ML-r²SCAN gives the (201) surface of WAl (Cmmm) a surface energy of 2.3 J/m2.
ML-r2SCAN+rVV10 gives a (120) slab of orthorhombic Mg2BeB2C3 (Amm2, No. 38) an ionization energy of 3.9 eV.
ML-r²SCAN gives orthorhombic KInBi2Sb2 (Pnma, No. 62) a shear modulus of 13 GPa.
ML-r²SCAN gives orthorhombic RbPdH (Cmcm, No. 63) a mean electron effective mass of 0.6 m_e.
ML-HSE predicts that H_{i} in trigonal Li2Pt(IO3)6 (P3, No. 143) (remark: further charges may be stable) has a transition level above valence band (0/-1) of 2.7 eV.
ML-r2SCAN+rVV10 predicts that a (100) slab of orthorhombic VAl2 (Cmcm, No. 63) has a work function of 4.4 eV.
ML-r²SCAN predicts that trigonal NbRu3Ga2 (P3m1, No. 156) has a plasma frequency of 3.5 eV.
ML-r²SCAN gives CsAgRhC3F17 (C2/c) a predicted band gap of 1.2 eV.
ML-r2SCAN+U gives trigonal ZnMoF6 (P-31c, No. 163) a hole mass of 17 m_e.
ML-r²SCAN predicts that orthorhombic HfZnAl (Cmmm, No. 65) has a predicted band gap of 0.0 eV.
ML-r²SCAN predicts that triclinic Y6Si (P-1, No. 2) has a formation energy of -0.2 eV/atom.
ML-r²SCAN predicts that monoclinic Zn2Co3O8 (C2/m, No. 12) (at a temperature of 300 K) has an isotopically pure lattice thermal conductivity of 13 W/(m K).
ML-r2SCAN+rVV10 predicts that bilayer WS2 (group 160) (remark: this method failed a lab check) has a work of separation of 0.34 J/m².
ML-HSE06 with spin–orbit coupling gives the SiSn (3.125% Sn)/SiGe (84.375% Ge) interface, pseudomorphic on Si0.75Ge0.25(001) (remark: this method failed a lab check) an electron barrier from the first layer into the second of 0.4 eV.
ML-r2SCAN+rVV10 gives the Li(110)/Nb2O5(110) (B-type pentoxide structure) interface (remark: this method failed a lab check) a work of separation of 2.2 J/m².
ML-r2SCAN with hybrid band edges gives an a-Nb0.8B0.2O2.3 gate dielectric on GaN (remark: a learned potential made the glass; this method failed a lab check) an electron barrier of 0.8 eV.
ML-r²SCAN gives ScTaO4 (C2/m) (temperature: 300) a mean lattice thermal conductivity with one isotope of each element at 300 K by the Boltzmann equation in r2SCAN of 10 W/(m K).
ML-r²SCAN predicts that tetragonal CsAgMoS4 (I-4, No. 82) (at a temperature of 300 K) has an isotopically pure lattice thermal conductivity of 0.5 W/(m K).
ML-HSE06 with spin–orbit coupling predicts that the AlGaN (12.5% Al)/MgZnO (25% Mg) interface, pseudomorphic on ZnO(10−10) (remark: this method failed a lab check) has an electron barrier from the first layer into the second of -0.1 eV.
ML-HSE gives amorphous AlSiSrON (21 at.% Al, 14.1 at.% Si, 5.2 at.% Sr, 48.9 at.% O and 10.7 at.% N) (remark: a learned potential made the glass) a predicted gap with tail states of 4.4 eV.
ML-r²SCAN gives tetragonal Pd5AgGa (P4/mmm, No. 123) a plasma frequency of 5.7 eV.
ML-r²SCAN predicts that amorphous silicon aluminum magnesium boron oxide (Al/(Si+Al+Mg+B) = 0.18, Mg/(Si+Al+Mg+B) = 0.13, B/(Si+Al+Mg+B) = 0.13) (remark: a learned potential made the glass) has a static dielectric constant of 5.0.
ML-r2SCAN+U predicts that rhombohedral PbSrF6 (R-3, No. 148) (at a temperature of 300 K) has an isotopically pure lattice thermal conductivity of 1.0 W/(m K).
ML-r2SCAN+rVV10 predicts that GaS monolayer contacted by CoSi2(110) has a unrelaxed work of separation of 0.4 J/m².